According to ML-r2SCAN+U, CuAlCrO4 (copper aluminum chromium oxide) (space group C2/c) has a CB1–CB2 separation within the CBM spin channel of 0.07 eV.

At the ML-r2SCAN+U level, Li2MnSi3O8 (space group P1) shows a CB1–CB2 separation within the CBM spin channel of 1.46 eV.